According to ML-HSE06 hybrid DFT, amorphous As16Ge31Se8Si10Te35 (remark: a learned potential made the glass) has an estimated gap without tail states of 1.45 eV.
According to ML-HSE06 hybrid DFT, amorphous As42Sb3Se36Te19 (remark: a learned potential made the glass) has an estimated gap without tail states of 1.77 eV.
At the ML-r2SCAN+D3 level, amorphous S75Sb10Si15 (remark: a learned potential made the glass) shows an estimated gap without tail states of 2.15 eV.
At the ML-r2SCAN+D3 level, amorphous Al24As45Te31 (remark: a learned potential made the glass) shows an estimated gap without tail states of 1.43 eV.
At the ML-r2SCAN meta-GGA level, amorphous Si0.56Mg0.44O1.56 (remark: a learned potential made the glass) shows an estimated bandgap with tail states of 4.30 eV.
At the ML-r2SCAN meta-GGA level, amorphous Si93Y7 oxide (remark: a learned potential made the glass) shows an estimated bandgap with tail states of 5.12 eV.
At the ML-HSE06 hybrid DFT level, amorphous Ga25S42Si6Sn27 (remark: a learned potential made the glass) shows an estimated gap without tail states of 1.95 eV.
According to ML-HSE06 hybrid DFT, amorphous Si0.55Ta0.35Ti0.1O2.175 (remark: a learned potential made the glass) has an estimated bandgap with tail states of 4.90 eV.
At the ML-r2SCAN meta-GGA level, amorphous Si59Sr41 oxide (remark: a learned potential made the glass) shows an estimated bandgap with tail states of 4.29 eV.
At the ML-HSE06 hybrid DFT level, amorphous Ge23S70Si7 (remark: a learned potential made the glass) shows an estimated gap without tail states of 3.19 eV.
At the ML-r2SCAN+D3 level, amorphous As16S65Sb12Si7 (remark: a learned potential made the glass) shows an estimated gap without tail states of 2.11 eV.
According to ML-r2SCAN+D3, amorphous Ge29S58Si13 (remark: a learned potential made the glass) has an estimated gap without tail states of 2.20 eV.
According to ML-HSE06 hybrid DFT, amorphous Sr0.33W0.31Si0.24Y0.12O1.92 (remark: a learned potential made the glass) has an estimated bandgap with tail states of 4.65 eV.
According to ML-r2SCAN meta-GGA, amorphous Ta0.42Si0.3Al0.28O2.07 (remark: a learned potential made the glass) has an estimated bandgap with tail states of 3.74 eV.
At the ML-HSE06 hybrid DFT level, amorphous As16Ge22Se13Te49 (remark: a learned potential made the glass) shows an estimated gap without tail states of 1.44 eV.
At the ML-HSE06 hybrid DFT level, amorphous Si0.65Y0.27Ti0.08O1.865 (remark: a learned potential made the glass) shows an estimated bandgap with tail states of 4.86 eV.